None of the values below was calculated or measured; each is a machine-learned estimate of what the named method would yield. Some random noise has been added.

ML-r2SCAN meta-GGA segregation energy (negative when the best interface site is more stable than a site inside the semiconductor) for the Nb interstitial at the interface of Y3Au2 (relaxed from COD 2018283) on SiGe(001) (remark: an idealized interface): -1.34 eV.
Applied to a Cu interstitial defect complexed with substitutional Zr on the Ge site in zinc-blende Si₀.₅Ge₀.₅ (F4̄3m, cubic, an ordered alloy), ML-HSE06 hybrid DFT gives the binding energy of the complex (neutral pair from neutral constituents, isolated defects minus complex) as about 0.9 eV.
The table lists the ML-r2SCAN meta-GGA segregation energy per dopant atom for one Ga atom in place of a host Ge atom at the interface of Ge(111) with an overlayer of TaGe2 (remark: an idealized interface) as -0.70 eV.
Note on the Mo interstitial at an interface site in the Y2In (relaxed from COD 1539401)/Si(111) stack (remark: an idealized interface): segregation energy (final minus initial energy as the dopant leaves the semiconductor interior for the best interface site) with ML-r2SCAN meta-GGA is -1.7 eV.
ML-HSE06 hybrid DFT E<sub>b</sub> for neutral pair from neutral constituents (energy cost of separating the pair) for the (As<sub>Ge</sub> + Zn<sub>i</sub>) complex in diamond-cubic Ge: 0.7 eV.
Question: For a pair made of a substitutional As atom and a substitutional Na atom (AsSi–NaSi) in silicon, what is the pair binding energy (neutral pair from neutral constituents, positive = bound) in ML-HSE06 hybrid DFT? Answer: about 1.96 eV.
For the interface between Ta(110) and tetragonal zirconia-type HfO2(101) containing an amount of N equivalent to 0.22 ML (remark: not checked against measurements), the ML-r2SCAN meta-GGA film-substrate work of separation (including relaxation, with the impurity remaining on the surface where it is more stable) is 1.7 J m-2.
For Ti on B's site next to interstitial Li in cubic BAs (F-43m), the pairing energy (neutral defects, positive if bound) at the ML-HSE06 hybrid DFT level of theory is 1.0 eV.
The short answer is that the ML-HSE06 hybrid DFT binding energy E_b (energy cost of separating the pair) for neutral defects for the chlorine-chlorine pair (Cl_i–Cl_Si) in Si is 3.26 eV.
